Surrogate-model predictions for real and hypothetical materials

With ML-PBEsol+U, we obtain for low-temperature tetragonal (LTT) Nd2NiO4 a highest polar longitudinal frequency of 668 cm-1.

With ML-r²SCAN, we obtain for Li2 N4 P1 Ta1 in I-4 a hole mass (along c) of 1.8 m_e.

With ML-r²SCAN, we obtain for Ag1 La2 Zn16 in R3m an interband ε2 (0.75 eV) of 67.

Calculations on aluminum on the zinc site in Zn2SiO4-II (growth conditions most conducive to defect formation) with ML-r2SCAN with HSE06 band edges (remark: further charges may be stable) yield a formation energy with Fermi level at valence band top (charge +1) of -2.9 eV.

With ML-r²SCAN, we obtain for Ca3In3Ga2Ag3 in Pmm2 a mean interband ε2 from 800 to 2500 nm of 32.

Calculations on B1 Sb1 Se3 in Cmc21 with ML-HSE yield a birefringence of 0.78.

Calculations on As1 S1 Sr1 Y1 in R3m with ML-r2SCAN+rVV10 yield an electron mass (in the ab plane) of 0.3 m_e.

Calculations on RbMnI3 in P63cm with ML-r2SCAN+U+rVV10 shifted to the HSE06 gap yield a refractive index at long wavelengths of 2.0.

With ML-r²SCAN, we obtain for Cs2Hf7Cu6P9 in C2/m a Poisson ratio of 0.25.

With ML-r2SCAN+U shifted to the HSE06 gap, we obtain for Ba1 Fe4 Ni2 O12 Si2 in P-1 a direct absorption at 589 nm of 0 per μm.

With ML-r2SCAN+rVV10, we obtain for Ge10 H8 Mn1 N8 O2 in P-1 a bulk over shear modulus of 1.7.

With ML-r2SCAN+rVV10, we obtain for Bi1 Cl6 K1 Na2 in R-3 a hole mass (in the ab plane) of 8 m_e.